Rb2LiPbBr5 (#36), temp. 300 K | ML-r²SCAN+rVV10 | monoisotopic lattice thermal conductivity: 0.42 W/mK
Bi2MnGeO6 (#146), temp. 300 K | ML-r²SCAN+U | monoisotopic lattice thermal conductivity: 2.82 W/mK
PtAs2S6 (#5), temp. 300 K | ML-r²SCAN+rVV10 | monoisotopic lattice thermal conductivity: 9.1 W/mK
BaCdO2 (#166), temp. 300 K | ML-r2SCAN meta-GGA | monoisotopic lattice thermal conductivity: 3.21 W/mK
Sr2CaTi6Zn3O18 (#146), temp. 300 K | ML-r2SCAN meta-GGA | monoisotopic lattice thermal conductivity: 2.80 W/mK
Ba3V2Te2O14 (#15), temperature: 300 | ML-r2SCAN meta-GGA | isotope-pure κph at T = 300 K, averaged over directions (BTE, r2SCAN): 1.23 W/mK
CuNpTe2 (#14), temp. 300 K | ML-r²SCAN+rVV10 | monoisotopic lattice thermal conductivity: 1.37 W/mK
Gd6Th6U3S20O10 (#14), temp. 300 K | ML-r2SCAN meta-GGA | monoisotopic lattice thermal conductivity: 1.90 W/mK
SrNd4CoPS8 (#3), temp. 300 K | ML-r2SCAN meta-GGA | monoisotopic lattice thermal conductivity: 1.10 W/mK
NaI·H2O (#51), temp. 300 K | ML-r2SCAN meta-GGA | monoisotopic lattice thermal conductivity: 1.24 W/mK
Fe3InO6 (#52) | ML-r2SCAN meta-GGA | isotope-pure κph at T = 300 K, averaged over directions (BTE, r2SCAN): 5.9 W/mK
BaZnSnSe4 (Fdd2), at 300 K | ML-r²SCAN+rVV10 | monoisotopic lattice thermal conductivity: 1.05 W/mK
GaGeCN (#156), temperature: 300 | ML-r2SCAN meta-GGA | isotope-pure κph at T = 300 K, averaged over directions (BTE, r2SCAN): 225 W/mK
TlCu2BiS4 (#40), temperature: 300 | ML-r2SCAN meta-GGA | isotope-pure κph at T = 300 K, averaged over directions (BTE, r2SCAN): 0.64 W/mK
yttrium tantalate (YTaO4) (#13), temp. 300 K | ML-r2SCAN meta-GGA | monoisotopic lattice thermal conductivity: 7.0 W/mK
NiH2Se2O8 (#14), temp. 300 K | ML-r2SCAN meta-GGA | monoisotopic lattice thermal conductivity: 2.08 W/mK
Sr3YRhO6 (#167), temp. 300 K | ML-r2SCAN meta-GGA | monoisotopic lattice thermal conductivity: 5.7 W/mK
Fe2SeO6 (#162) | ML-r2SCAN meta-GGA | isotope-pure κph at T = 300 K, averaged over directions (BTE, r2SCAN): 15.1 W/mK
aluminum antimonate (AlSbO4) (#12), temp. 300 K | ML-r2SCAN meta-GGA | monoisotopic lattice thermal conductivity: 29.4 W/mK
Ge2MoO7 (P1), at 300 K | ML-r²SCAN+rVV10 | monoisotopic lattice thermal conductivity: 3.6 W/mK
NaCrHfS4 (P2/m), at 300 K | ML-r2SCAN meta-GGA | monoisotopic lattice thermal conductivity: 3.9 W/mK
RhTeF (#12), temp. 300 K | ML-r²SCAN+rVV10 | monoisotopic lattice thermal conductivity: 10.3 W/mK
Cu2MgSnSe3S (#8), temp. 300 K | ML-r2SCAN meta-GGA | monoisotopic lattice thermal conductivity: 5.0 W/mK
Cr(SeO4)2 (#12), temp. 300 K | ML-r²SCAN+U+rVV10 | monoisotopic lattice thermal conductivity: 2.60 W/mK